TaSbSe$_4$ (C2/m)
functional: ML-DFT-HSE06
estimated E$_g$: 0.00 eV

Co-Al compound Co$_2$Al (C2/m)
functional: ML-DFT-r2SCAN
unscreened plasma frequency: 5.46 eV

TiSbCO$_5$ (P2$_1$/c), at T = 300 K
functional: ML-r²SCAN+U+rVV10
lattice thermal conductivity κ$_l$ in the absence of isotopic disorder: 3.14 W/mK

LiTlMgSe$_3$ (lithium thallium magnesium selenide) (Fdd2)
functional: ML-r²SCAN+rVV10
electron effective mass m*: 0.249 m₀

melt-quenched amorphous Te-Si-Sb (13 at.% Si and 11 at.% Sb, balance Te)
functional: ML-r²SCAN+D3
remark: a learned potential made the glass
form. energy: 0.05 eV per atom

Fe-Co-Cu compound FeCoCu (Imma), (110) surface plane
functional: ML-DFT-r2SCAN
E$_{vac}$ − E$_F$: 4.58 eV

GaAs channel with an a-Ti$_{0.6}$Zn$_{0.4}$O$_{1.6}$ dielectric
functional: ML-r²SCAN with hybrid band edges
remark: a learned potential made the glass; this method failed a lab check
conduction-edge offset (Ti$_{0.6}$Zn$_{0.4}$O$_{1.6}$ minus GaAs): 0.97 eV

Pnma Co2Si(101) on Fm-3m Ar(110)
functional: ML-r²SCAN+rVV10 with HSE06 band edges
remark: this method failed a lab check
E$_c$ − E$_F$ at the interface: 3.83 eV

MgSc$_3$Cd$_3$Te$_{19}$ (magnesium scandium cadmium telluride) (I$\bar{4}$2m)
functional: ML-r²SCAN+rVV10
bulk modulus B: 31.4 GPa

Pd$_{14}$AlSe (palladium aluminum selenide) (P4/mmm)
functional: ML-DFT-r2SCAN
unscreened plasma frequency: 3.40 eV

Sr$_2$TiO$_4$(001) (I4/mmm) with a V$_2$B$_3$(010) (Cmcm) overlayer
functional: ML-r²SCAN+rVV10
remark: this method failed a lab check
separation work: 1.62 J m-2

CaCl$_2$(100) (Pnma) with a ZrGeO$_4$(001) (I4$_1$/a) overlayer
functional: ML-r²SCAN+rVV10
remark: this method failed a lab check
separation work: 0.58 J m-2

double-layer Sr$_2$FeO$_3$Cl
functional: ML-r²SCAN+rVV10
remark: this method failed a lab check
interfacial work of separation: 0.349 J m-2

Ti-Ag-Sn compound Ti$_6$AgSn (P$\bar{6}$m2), (11$\bar{2}$0) surface plane
functional: ML-DFT-r2SCAN
E$_{vac}$ − E$_F$: 3.69 eV

orthorhombic perovskite-type LaInO$_3$(010)–Mg(0001) interface
functional: ML-r²SCAN+rVV10 with HSE06 band edges
E$_c$ − E$_F$ at the interface: 0.98 eV

La$_8$Fe$_6$Pt$_8$O$_5$ (lanthanum iron platinum oxide) (Pm$\bar{3}$m)
functional: ML-DFT-r2SCAN
shear elastic modulus: 38.1 GPa